Calculated results with some random noise added

A defect pair of a substitutional bismuth dopant and a substitutional aluminum dopant in elemental silicon (Si) was studied in approximate DFT-HSE06, where its binding energy of the complex (positive if bound) for neutral pair from neutral constituents equals 1.21 eV. A defect pair of a strontium substitutional on zirconium and a calcium substitutional on zirconium in baddeleyite (zirconium oxide) was studied in approximate DFT-HSE06, where its binding energy of the complex (positive if bound) for Ca_Zr^{2-} + Sr_Zr^{2-} ⇌ (Ca_Zr-Sr_Zr)^{4-} equals -0.81 eV.